Q: What does ML-r²SCAN+rVV10 give for NaLiTa2Zn2Cl12 (space group C2/c)?
A: The hole mass is 9 m_e.

Task: estimate the ML model of the study of adsorption in HSE06+D4 (starting from r²SCAN's structures) result for a tetragonal Be₄ZnSe₅(100) slab (space group I4̄m2, tetragonal).
Answer: adsorption energy of CO by HSE06+D4 -0.7 eV

Task: estimate the ML-HSE06 + spin-orbit coupling result for the In₀.₁₈₇₅Al₀.₂₅Ga₀.₅₆₂₅As/In₀.₀₆₂₅Al₀.₅₆₂₅Ga₀.₃₇₅As₀.₈₇₅P₀.₁₂₅ interface grown on GaAs(001) (remark: this method failed a lab check).
Answer: hole barrier from the first layer into the second 0.3 eV

Task: estimate the ML-HSE06 hybrid DFT result for a Cl-on-O substitution (Cl(O)) in monoclinic LuNbO₄ (lutetium niobate) (space group C2/c, monoclinic) (remark: further charges may be stable).
Answer: transition level above valence band (+1/0) 3.8 eV

Q: What does ML-r²SCAN+U give for Sr5Cr3NiO14 (space group R-3)?
A: The hole mass is 10 m_e.

Q: What does ML-r2SCAN meta-GGA give for tetragonal CdGeAs₂ (cadmium germanium arsenide) (space group I4̄2d, tetragonal)?
A: The mean lattice thermal conductivity with one isotope of each element at 300 K by the Boltzmann equation in r2SCAN is 7 W/(m K).

Q: What does ML-r²SCAN+rVV10 give for orthorhombic ZrCdBaSe₄ (space group Ama2, orthorhombic)?
A: The hole mass is 1.1 m_e.

Task: estimate the ML-HSE06 + spin-orbit coupling result for the Mg₀.₃₇₅Hg₀.₆₂₅Te/Mg₀.₄₃₇₅Cd₀.₅₆₂₅Se interface grown on Zn₀.₃₇₅Cd₀.₆₂₅Se(001) (remark: this method failed a lab check).
Answer: hole barrier from the first layer into the second 1.5 eV